Estimates, from a fitted model

Table. ML-estimated band-gap energy [electron-volts].
CdTlSnF7: 5.16
Sn0.28Te0.56Pb0.44Se0.72: 0.47
Ag2ZnGe0.5Sn0.5S4: 2.17
KCoV2O7: 1.65
Rb0.1Cs0.9Cd4Ga5S12: 3.05
AsPAg: 1.00
Ba3Ho1.8Dy0.2P4S16: 3.28
K2ZnSn3Se8: 1.99
CdAgSb2AsSe6: 1.14
Ag2ZnS2: 1.68
Ag2Sb8Te7SeS5: 0.70
Zn0.5Mn0.5Ga2Se4: 2.45
Al2F2Fe2O6Sn: 2.96
BaAg2SiSe3S: 1.95
EuAl2SiSe6: 2.55
InCu5S4: 1.45
AlGaSnO4: 3.56
CeWClS4: 1.80
La4Fe(AsS5)2: 1.33
CsErHgO3: 3.49
ScNb2NO5: 2.52
RbFe(WO4)2: 2.52
V2TeBr14: 1.57
Ag2HgSi0.7Ge0.3S4: 2.06
Sc5O4(TeO3)2Br3: 3.59
Ce2Ag3Br9: 3.19
Fe2CoP3O12 (P6_3/m): 2.28
PN: 2.74
Ba2LaGaTe5: 1.15
K0.3Rb4.7Li6B11O22: 6.43
SrHfI2O8: 4.11
Cl4CsTl: 3.45